Output of a DFT surrogate for real and hypothetical materials.

We ran ML-DFT (r2SCAN) on In₂Na₃S₆Sc in C2/m and found that its conduction-band effective mass is 0.7 m_0. When N on the O site in GaIn₇O₁₂ in C2/c is calculated with ML-r2SCAN with HSE06 band edges (remark: further charges may be stable), the donor level (+1/0) above Ev is 1.2 eV. When cubic PbS(100) grown on cubic BaF₂(110), fit 2 is calculated with ML-r2SCAN+rVV10 with HSE06 band edges, the VBM of PbS relative to BaF₂ is 5.0 eV. We ran ML-r2SCAN+rVV10 on ZrO(CO3) in I4122 and found that its conduction-band effective mass is 1.9 m_0.